Estimates, from a fitted model

# ML-estimated work function Φ [eV]; ML-estimated bulk modulus [gigapascals]; ML-estimated heat conductivity [W/(m K)]; ML-estimated Debye temperature [K]
Ru2CsAs2 [I4/mmm, #139]: 1.87 45 8.0 217
ZnH5N2SnCl3: 4.95 17 0.85 217
Si0.96Sn0.04 [Fd-3m]: 4.91 90 41.0 572
CrCsS2: 3.55 44 1.57 249
Ba2Mn2Nb2HO10: 3.74 110 1.68 393
HgAsS3: 5.46 26 0.88 175
GaClO: 5.41 32 6.4 280
LaB5.9073Ga0.1827: 2.89 170 87 746
Ga2Mn: 4.24 79 11.8 378
ZrRbB2C8: 3.35 70 29.4 420
Ag0.4Sn0.6: 4.28 61 29.9 163
PdMnO2: 4.82 150 36.9 392
GaO2 [P42/mnm, #136]: 5.63 220 18.5 619
Sm0.7Ca2.3Co2O7: 5.03 150 2.51 507
CuAsP2Se6: 5.28 28 1.76 179
YP2: 4.01 80 3.45 408
Tb0.9Pr0.1: 2.94 39 6.5 162
Hf2SnS6: 5.39 37 4.54 231
SbRuS: 4.81 130 10.4 420
Sr3MnGeN4: 2.82 90 2.14 358
Er0.95Lu0.05 [P63/mmc]: 3.21 45 9.5 188
Ni2Ge [I4/mmm, #139]: 4.84 180 24.5 340
SbC4N3 [Ima2, #46]: 5.11 21 5.7 263
GeCBr3NF6: 5.77 9 0.99 142